Surrogate-model predictions

Within ML-HSE06, the Cu interstitial complexed with the Na interstitial in α-quartz silica is found to have a binding energy (> 0 is attractive) for neutral pair from neutral constituents of 3.96 eV.
The H interstitial complexed with the Li interstitial in monoclinic hafnium oxide was studied in ML-HSE06, where its binding energy (> 0 is attractive) for neutral pair from neutral constituents equals 3.36 eV.
Within surrogate HSE06, Cl on O's site next to interstitial In in bixbyite In2O3 (space group Ia-3) is found to have a binding energy (> 0 is attractive) for Cl_O^{+} + In_i^{3+} ⇌ (Cl_O–In_i)^{4+} of -1.06 eV.
Within surrogate HSE06, a Mo substitutional on Ga complexed with a P substitutional on N in wurtzite gallium nitride is found to have a binding energy (> 0 is attractive) for E_F at the CBM of 0.45 eV.
Within estimated HSE06, a Br substitutional on O complexed with a Li substitutional on Ga in β-gallium oxide is found to have a binding energy (> 0 is attractive) for Br_O^{+} + Li_Ga^{+} ⇌ (Br_O–Li_Ga)^{2+} of 1.17 eV.
Within ML-predicted HSE06, Sb on Si's site next to Ti on Si's site in 4H-SiC (space group P63mc) is found to have a binding energy (> 0 is attractive) for neutral pair from neutral constituents of 0.61 eV.
A Si substitutional on In complexed with a Ta substitutional on In in zinc-blende indium phosphide (space group F-43m) was studied in surrogate HSE06, where its binding energy (> 0 is attractive) for E_F at the VBM equals -0.54 eV.
Within ML-predicted HSE06, an Al substitutional on Ga complexed with a F substitutional on As in zinc-blende gallium arsenide (space group F-43m) is found to have a binding energy (> 0 is attractive) for neutral pair from neutral constituents of 0.57 eV.